compound & symmetry & method & result \\
\hline
RbK2LuN2O8 & P-1, No. 2 & ML-r²SCAN & effective hole mass 12 m_e \\
MgAu2(SeO4)4 & Fdd2, No. 43 & ML-r²SCAN & effective hole mass 11 m_e \\
Rb3CeBr6 & P21/c & ML-r2SCAN+U & effective hole mass 48 m_e \\
Y6TiBr10 & P-1, No. 2 & ML-r2SCAN+rVV10 & effective hole mass 2.9 m_e \\
CaPuO3 & Pnma & ML-r²SCAN & effective hole mass 3.2 m_e \\
LaZnScSnO6 & Pc, No. 7 & ML-r2SCAN+U & effective hole mass 4 m_e \\
C2H4AgN3S2 & P21/c & ML-r2SCAN+rVV10 & effective hole mass 3.2 m_e \\
InCrO3 & Pnma, No. 62 & ML-r2SCAN+rVV10 & effective hole mass 4 m_e \\
Sr2AsH & P4/nmm, No. 129 & ML-r²SCAN & effective hole mass 0.7 m_e \\
Mg3P11 & Cm, No. 8 & ML-r²SCAN & effective hole mass 1.1 m_e \\
K10Os5Br10Cl8F12 & P1 & ML-r2SCAN+rVV10 & effective hole mass 10 m_e \\
Pb3PoO4Br2 & P1, No. 1 & ML-r²SCAN & effective hole mass 2.5 m_e \\
Al8SbAs7 & Cmc21, No. 36 & ML-r2SCAN+rVV10 & effective hole mass 0.6 m_e \\
Ba12ZrNp3Sn4S24 & P1, No. 1 & ML-r2SCAN+rVV10 & effective hole mass 4 m_e \\
Ir2NpCl4I2 & C2/m & ML-r2SCAN+rVV10 & effective hole mass 3.2 m_e \\
Sr8Mn4SnGe7O4S24 & Cm & ML-r²SCAN & effective hole mass 12 m_e \\
Ba2BN2Cl & C2/m & ML-r²SCAN & effective hole mass 4 m_e \\
LiAt & P63/mmc & ML-r2SCAN+rVV10 & effective hole mass 1.0 m_e \\
Cs3GaSb2 & P21/c, No. 14 & ML-r2SCAN+rVV10 & effective hole mass 3.1 m_e \\
Sr3OTe2 & C2/c & ML-r²SCAN & effective hole mass 1.1 m_e \\
SrCa5Lu8SeO17 & Pmn21, No. 31 & ML-r2SCAN, averaged at 300 K, over all directions & direction-averaged hole mass 1.7 m_e \\
Cu(O2)F2 & P-1, No. 2 & ML-r2SCAN+rVV10 & effective hole mass 14 m_e \\
Na6TaSbS8 & P-4, No. 81 & ML-r2SCAN+rVV10 & effective hole mass 3 m_e \\
Si6H14Se2Te & P-1, No. 2 & ML-r2SCAN+rVV10 & effective hole mass 3.0 m_e \\